monoclinic Sr5Cd (No. 12) by ML-r2SCAN -> K0 13.7 GPa
trigonal Hf2Zr7MgC8Sn (No. 156) by ML-r2SCAN -> predicted E_gap 0.00 eV